Within ML-r2SCAN meta-GGA, MoTiPt2 (I-4m2) is found to have a bulk elastic modulus of 255 GPa.

MnPd₁₅Au₄ (P4/mmm, No. 123) was studied in ML-r2SCAN meta-GGA, where its G equals 49 GPa.

Within ML-r²SCAN+rVV10, CsGa₃Sb₄ (C222, No. 21) is found to have an enthalpy of formation of -0.26 eV/atom.

a Nb₃Pb/a-Al₂O₃ stack was studied in ML-r2SCAN meta-GGA (remark: a learned potential made the glass), where its unrelaxed W_ad equals 0.74 J m-2.

Within ML-r²SCAN+rVV10 with HSE06 band edges, monolayer PtS2 on Ir(111) (remark: this method failed a lab check) is found to have a Φ_Bn of 1.27 eV.

Fm-3m HgF2(110) on F-43m InP(100) was studied in ML-r²SCAN+rVV10 with HSE06 band edges, where its barrier height for holes going from HgF₂ to InP equals -2.11 eV.

Within ML-r2SCAN meta-GGA, the RhV₄S₈ (001) surface (P-1, No. 2) is found to have a surface energy γ of 0.44 J m-2.

PdGeS3 (Pnnm) was studied in ML-r2SCAN meta-GGA, where its low-frequency dielectric constant equals 8.4.

Within ML-r²SCAN+rVV10 with HSE06 band edges, MnPS₃ (001)/NaCl (100) is found to have a barrier height for holes going from MnPS₃ to NaCl of 0.88 eV.

Within ML-HSE06 hybrid DFT, the TiO₂ (010) surface (Cc, No. 9) (from the bulk band edges) is found to have an E_vac − E_VBM of 8.68 eV.

an Ag (111) coating on Pd₂Si (11−21) was studied in ML-r²SCAN+rVV10 (remark: this method failed a lab check), where its separation work equals 2.33 J m-2.

Al as a dilute alloying solute in Ti (P6/mmm, No. 191) was studied in ML-r2SCAN meta-GGA, where its enthalpy of solution from the pure element equals -0.91 eV.

Ba₈Sr₄Ge₃I₄F₈ (P1, No. 1) was studied in ML-r²SCAN+rVV10, where its hole eff. mass equals 1.57 m_0.

amorphous Si78H22 at 2.139 g/cm³ was studied in ML-r²SCAN+rVV10 (remark: a learned potential made the glass), where its E equals 89 GPa.

Within ML-r²SCAN on a learned potential's paths, Ac migration by the vacancy mechanism in AcNbO4 (P21/c) (charge: 3, path: the easiest) is found to have a migration energy barrier of 2.32 eV.

Within an ML model of the study of adsorption in HSE06 (starting from r²SCAN's structures), the F₂CuNi₂ (112) surface (Immm, No. 71) is found to have a ΔE_O* (HSE06) of 1.20 eV.